Estimates from a network trained on simulations (not first-principles results)

At the ML-r2SCAN meta-GGA level, rhombohedral Gd2MgO12Pb3Sr2 in No. 148 shows a predicted E_g of 1.91 eV.

According to ML-PBEsol+U, rhombohedral GeLa6MnO13 in No. 148 has an optical permittivity ε_opt of 5.36.

At the ML-r2SCAN meta-GGA level, Ca3MgSi2O8 in C2/c shows a r2SCAN-calculated ε_inf of 3.03.

According to an ML model of a learned potential, amorphous silicon gallium scandium magnesium oxynitride (Si0.42Ga0.26Sc0.21Mg0.11O1.084N0.381) has a specific mass of 3.33 g/cc.

At the ML-r2SCAN meta-GGA level, tetragonal GaSc3 in No. 129 (remark: without LO-TO splitting) shows a highest phonon wavenumber at q = 0 (without LO–TO splitting) of 245 cm^-1.

According to ML-r2SCAN+rVV10, rhombohedral As2PSb in No. 160 has an unscreened plasma frequency of 2.11 eV.

According to ML-HSE06 hybrid DFT, a (3 1 1)-oriented surface of cubic BaLu2O4 in No. 227 (from the bulk band edges) has an ionization potential (IP) of 4.80 eV.

According to ML-r2SCAN meta-GGA, orthorhombic BiLaRu3 in No. 74 has a ΔE_f of -0.14 eV per atom.

According to ML-r2SCAN meta-GGA, tetragonal F13GaSb4 in No. 82 has a hole effective mass of 7.5 m_0.

According to ML-r2SCAN+rVV10, Mg(0001) on B-terminated aluminium diboride-type MgB2(10−14) (remark: this method failed a lab check) has an interfacial cleavage energy of 1.67 J m⁻².

According to ML-r2SCAN with HSE06's shift, amorphous Fe67Si22Al11 oxide (remark: a learned potential made the glass; this method failed a lab check) has a predicted optical gap E_opt from Tauc extrapolation of 4.13 eV.

At the ML-r2SCAN meta-GGA level, the (121) surface of CaGaAlSe4 in I-4 shows a surface energy γ of 0.42 J m⁻².

At the ML-r2SCAN meta-GGA level, Be4B/diamond(001) shows a specific interfacial energy of 3.51 J m⁻².

According to ML-HSE06 on a learned potential's paths, Ra(i) migration in monoclinic In4RaTe7 in No. 7 (ion charge: 3, path: the easiest) has a diffusion barrier of 0.83 eV.

According to ML-r2SCAN+rVV10, I4mm BaSrTi2O6(110) [perovskite (100)] on C2/c SnNb2O6(100) (remark: this method failed a lab check) has a work of separation (WoS) of 1.00 J m⁻².

At the ML-r2SCAN with HSE06 band edges level, an As antisite on the Ge site in chalcopyrite magnesium germanium diarsenide (remark: further charges may be stable) shows a donor level (+/0) above E_v of 1.06 eV.

At the ML-r2SCAN on a learned potential's paths level, O vacancy hopping in monoclinic O4TeZn in No. 13 (ion charge: -2, path: the easiest) shows a diffusion barrier of 0.98 eV.

At the ML-r2SCAN meta-GGA level, a neutral Cl monovacancy in orthorhombic CaZn2Si2O7·Cl2O in No. 41 (Cl-rich) shows a formation enthalpy of 3.15 eV.

According to ML-r2SCAN with HSE06 band edges, AgZn/ZnTe(001) (remark: this method failed a lab check) has a Schottky barrier Φ_n of 1.18 eV.

At the ML-r2SCAN meta-GGA level, the amorphous SiO2/HfO2 interface modified by an oxide layer of 75 at.% Nd and 25 at.% Sr on a cation basis (remark: a learned potential made the glass; this method failed a lab check; the HfO2 is largely crystalline) shows a gate threshold voltage shift of -0.774 V.

According to ML-HSE06 hybrid DFT, InAg2ClBr2 in P21/m has a predicted E_g of 2.76 eV.

According to ML-r2SCAN meta-GGA, Pt2Sb/GaN(0001) has a specific interfacial energy of 1.08 J m⁻².

At the ML-HSE06 hybrid DFT level, amorphous Si0.56Al0.33Sc0.11O1.78 (remark: a learned potential made the glass) shows a predicted E_g including tail states of 5.66 eV.

According to ML-r2SCAN and r2SCAN+rVV10, trigonal tin ditelluride (SnTe2) in No. 164 has an optical permittivity ε_opt of 14.5.

At the ML-r2SCAN+rVV10 level, orthorhombic F4GaH in No. 71 shows a rigidity modulus of 39.0 GPa.

According to ML-r2SCAN+rVV10, amorphous In21Ge25Se54 (remark: a learned potential made the glass) has a gravimetric density of 5.18 g/cc.

According to ML-r2SCAN meta-GGA, monoclinic AlGaS3 in No. 9 has a predicted E_g of 2.78 eV.

At the ML-r2SCAN+U and HSE06 level, triclinic CdMn2O14P4 in No. 2 shows an optical permittivity ε_opt of 3.06.

According to ML-r2SCAN+rVV10, C19H11InO2RuS in P-1 has an average electron effective mass of 6.8 m_0.

According to ML-r2SCAN meta-GGA, rhombohedral Al2Ge4Ti2V in No. 166 has a predicted E_g of 0.00 eV.

At the ML-r2SCAN+rVV10 with HSE06 band edges level, a C15 LuIr2(100)/rock-salt NaI(100) stack (remark: this method failed a lab check) shows a Schottky barrier Φ_n of 1.59 eV.

According to ML-r2SCAN meta-GGA, monoclinic cuprous sulfate (Cu2SO4) in No. 15 has a static dielectric constant of 6.6.